Source of all values: a machine-learned model estimating the named method's output, not calculations or measurements. Some random noise has been added.

Next is Cu at an interstitial site neighboring a Sn atom occupying a Ge lattice site in zinc blende Si₀.₅Ge₀.₅ (ordered alloy), where ML-HSE06 puts the binding energy E_b (neutral defects, energy released on pairing) at -0.06 eV.
The ML-HSE06 value of the interstitial trapping energy for the complex formed when one tantalum atom in an interstitial position joins a cluster of one In substituted next to a vacancy in diamond-cubic Ge (remark: all defects neutral) is 2.51 eV.
The value we adopt for the ML-HSE06 interstitial trapping energy of the complex formed when an interstitial iron atom joins the vacancy-centred Be3V cluster in diamond-cubic germanium (Fd-3m, no. 227) (remark: all defects neutral) is 1.94 eV.
In this work, the binding energy (positive if they attract) (between neutral defects) for the molybdenum–arsenic complex (MoGe–AsGe) in α-Ge at the ML-HSE06 level is 1.3 eV.
With the ML-HSE06 functional, the binding energy (positive if they attract) (between neutral defects) for the Au_{i}-Sr_{Ge} associate in α-germanium works out to about 2.1 eV.
The entry for a complex of a substitutional Zr atom and a substitutional Ca atom in α-germanium records the ML-HSE06 association energy (neutral pair from neutral constituents, positive if bound) as 2.3 eV.
Checked the ML-HSE06 association energy (positive if bound) for neutral pair from neutral constituents for the silver–iron complex (Ag(i)–Fe(i)) in germanium and got 0.95 eV.
ML-HSE06 | a complex of oxygen in an interstitial position and hafnium substituting for germanium in zincblende SiGe (#216, an ordered alloy) | binding energy (positive if they attract) (between neutral defects) | about 2.03 eV
The ML-HSE06 functional places the interstitial detachment energy (cost of moving the added interstitial far from the cluster, all species neutral) for the palladium interstitial added to a dopant-vacancy complex of composition Sb2V in diamond cubic Si (#227) at 2.9 eV.
We report the ML-HSE06 Eb for neutral pair from neutral constituents (> 0 is attractive) for S on Ge's site next to interstitial Cu in zinc-blende SiGe (F-43m, an ordered alloy) as about 0.9 eV.
Here the binding energy for neutral pair from neutral constituents (> 0 is attractive) for S on Si's site next to interstitial F in zinc-blende SiGe (F-43m, an ordered alloy) is given by ML-HSE06 as 1.3 eV.
Method: ML-HSE06; property: Eb for neutral pair from neutral constituents (positive means attraction); structure: a Pd–Pd defect pair (Pd_Si–Pd_Si) in zinc-blende Si0.5Ge0.5 (alloy in an ordered configuration); value: about 0.4 eV.
ML-HSE06 predicts the incremental interstitial binding energy for diamond-cubic germanium (Fd-3m) containing ruthenium at an interstitial site attached to a vacancy decorated with one Se on adjacent substitutional sites (remark: all defects neutral) to be 3.3 eV.
Density functional theory with ML-HSE06 puts the neutral-interstitial binding energy for hafnium at an interstitial site held at a complex of one vacancy and two Ga on adjoining lattice sites in silicon at 2.5 eV.
The binding energy of the added interstitial that ML-HSE06 assigns to the vacancy-dopant cluster In2V in diamond cubic silicon after capturing one palladium atom in an interstitial position (remark: all defects neutral) is 2.3 eV.
The ML-HSE06 capture energy (drop in energy on adding one neutral interstitial to the neutral cluster) for interstitial molybdenum held at the Sb4V complex in Si-I is about 1.3 eV.
Checked the ML-HSE06 E<sub>b</sub> (neutral pair from neutral constituents, positive = bound) for the Zr<sub>Si</sub>–Ba<sub>Si</sub> center in silicon (Si) and got about 2.9 eV.
